Crystal  Symmetry  Case  Method  Surface energy [J/m²]
Cu16TiSi15O48  P1  (10-1) surface  ML-r2SCAN+U  0.72